The Sr_Ag defect in CsAg₅Te₃ in No. 136 was studied in ML-r²SCAN+rVV10 with HSE06 band edges (remark: further charges may be stable), where its donor level (+1/0) above Ev equals 0.48 eV.
the Sc₅Si₃/InGaP₂(110) metal-semiconductor junction was studied in ML-r²SCAN with HSE06 band edges (remark: this method failed a lab check), where its n-type Schottky barrier equals 0.70 eV.
La₂RuN₄ in No. 72 was studied in ML-r²SCAN, where its rigidity modulus equals 56 GPa.
Bi₃TaO₇ in No. 2 was studied in ML-PBEsol+U (remark: without LO-TO splitting), where its highest phonon wavenumber at q = 0 (without LO–TO splitting) equals 811 cm-1.
Within ML-r²SCAN, Zn8In3Ga5O20 in P63/mmc is found to have a formation energy of -1.82 eV/atom.
Within ML-HSE06 on a learned potential's paths, migration of the Cu vacancy in BaCuYTe₂Se in No. 20 (ion charge: 1, path: the easiest) is found to have a migration energy ΔEm of 1.01 eV.
IInO2F2 in P2/m was studied in ML-G0W0 with spin-orbit coupling, where its estimated electronic band gap equals 4.67 eV.
Within ML-r²SCAN+rVV10, Be8Hf9Te8 in Pmm2 is found to have a formation energy of -0.59 eV/atom.